Compound & Space group & System & Functional & Remark & Result \\
\hline
Cd (0001) on Y2Si2O7 (111) & - & - & ML-r2SCAN+rVV10 with HSE06 band edges & - & n-type SBH 2.40 eV \\
interface of In0.0625Al0.9375As0.0625P0.9375 with In0.125Ga0.875P (substrate: In0.77Ga0.23P(001)) & - & - & ML-HSE06 with spin–orbit coupling & this method failed a lab check & Ec(In0.125Ga0.875P) - Ec(In0.0625Al0.9375As0.0625P0.9375) 0.24 eV \\
tetragonal germania & P42/mnm, No. 136 & oxygen vacancy & ML-PBE0 & further charges may be stable & transition level ε(+1/0) measured from the VBM 3.07 eV \\
C13H14N6O3 & Cc & - & ML-hybrid DFT (HSE06) & - & estimated VBM–CBM gap 3.69 eV \\
rhombohedral BaCs3F8Fr3 & R-3, No. 148 & - & ML-GW (G₀W₀@r2SCAN) & - & estimated VBM–CBM gap 8.60 eV \\
orthorhombic Fe2Mg2O5 & Cmcm, No. 63 & calculated at 300 K & ML-DFT (r2SCAN) & - & kL (no isotope scattering) 8.7 W/(m·K) \\
tetragonal Pb2ZrTiO6 (110) [perovskite (100)]/tetragonal Sr2TiO4 (001) heterointerface & - & - & ML-r2SCAN+rVV10 with HSE06 band edges & - & Ev(Pb2ZrTiO6) - Ev(Sr2TiO4) 0.90 eV \\
monoclinic BrCa3Cl20In3Np3Ti & Cm, No. 8 & - & ML-r2SCAN+U+rVV10 & - & mh 13.2 m_0 \\
amorphous Co74Zr23Hf3 & - & - & ML-DFT (r2SCAN) & a learned potential made the glass & mass density (ρ) 8.51 g/cm^3 \\
cubic CoSi (100) grown on hexagonal Ru (10-11) & - & - & ML-r2SCAN+rVV10 & this method failed a lab check & work of separation (WoS) 4.72 J/m² \\
amorphous Ni92Y6Al2 oxynitride with 19% N & - & - & ML-r2SCAN+rVV10 & a learned potential made the glass & mass density (ρ) 5.75 g/cm^3 \\
tetragonal BaHfN2 & P4/nmm, No. 129 & sulfur incorporated on the nitrogen sublattice & ML-hybrid DFT (HSE06) & further charges may be stable & transition level ε(+1/0) measured from the VBM 2.27 eV \\
orthorhombic CrFe2La3O9 & I212121, No. 24 & - & ML-GW (G₀W₀@HSE06) & - & estimated VBM–CBM gap 3.26 eV \\
trigonal BeGe2La6Se14 & P3, No. 143 & - & ML-DFT (r2SCAN) & without LO-TO splitting & maximum zone-center phonon frequency (no LO-TO splitting) 409 cm⁻¹ \\
largely disordered Cd3Ca gate on a-HfSiO4, with 4.5 interfacial O atoms per nm² & - & - & ML-DFT (r2SCAN) & a learned potential made the glass; this method failed a lab check & Φm,eff 4.24 eV \\
orthorhombic ordered OsGa2.5Al0.5 & Cmm2, No. 35 & - & ML-hybrid DFT (HSE06) & - & estimated VBM–CBM gap 0.95 eV \\
H12B3P2N & R3 & - & ML-r2SCAN+rVV10 & - & bulk modulus B 9.4 GPa \\
tetragonal Au2CdO4Si & I-42m, No. 121 & Au_i diffusion, ion charge: 1, path: the easiest & ML-r2SCAN+rVV10 on a learned potential's paths & - & migration barrier Em 0.26 eV \\
orthorhombic AlGaScY & Pmmm, No. 47 & - & ML-DFT (r2SCAN) & - & plasma energy 3.87 eV \\
triclinic Al3CsLiSbTe4 & P1, No. 1 & - & ML-r2SCAN+rVV10 & - & ΔEf -0.73 eV atom⁻¹ \\
monoclinic Ag2InLa8 & C2/m, No. 12 & - & ML-DFT (r2SCAN) & - & rigidity modulus 13.5 GPa \\
triclinic C26H20O4 & P-1, No. 2 & neutral oxygen vacancy, at the O-rich extreme & ML-r2SCAN+rVV10 & - & ΔEf 3.06 eV \\
a-Fe63B27P10 (at.%) & - & - & ML-DFT (r2SCAN) & a learned potential made the glass & energy of formation from the elements -0.07 eV atom⁻¹ \\
orthorhombic Cl4Cr2FeGaO4 & Pmma, No. 51 & - & ML-r2SCAN+U+rVV10 & - & rigidity modulus 30.8 GPa \\
CaMgPd2Cl12 & P31m & - & ML-hybrid DFT (HSE06) & - & estimated VBM–CBM gap 2.40 eV \\
triclinic BaF6LiNb & P-1, No. 2 & (001) slab & ML-DFT (r2SCAN) & - & IP 3.34 eV \\
melt-quenched amorphous Ni9Se10S81 (at.%) & - & - & ML-r2SCAN+rVV10 & a learned potential made the glass & Young's modulus of elasticity 12.6 GPa \\
W(110) on LaAlO3(10−14) (rhombohedral perovskite structure) & - & - & ML-r2SCAN+rVV10 with HSE06 band edges & - & n-type SBH 1.35 eV \\
tetragonal Al3CuLa & I4mm, No. 107 & (112) slab & ML-DFT (r2SCAN) & - & surface energy per unit area 1.31 J/m² \\
orthorhombic GeS6Sn4 & Cmm2, No. 35 & - & ML-r2SCAN+rVV10 & - & orientation-averaged linear expansion coefficient α(300 K) 15.0 ppm/K \\
cubic Na3O3Sb & I-43m, No. 217 & hydrogen in an interstitial position & ML-DD-RSH-CAM & further charges may be stable & transition level ε(+1/0) measured from the VBM 3.22 eV \\
cubic ordered RbHg0.5Mg0.5Cl3 & Fm-3m, No. 225 & - & ML-r2SCAN+U+rVV10 & - & mh 1.37 m_0 \\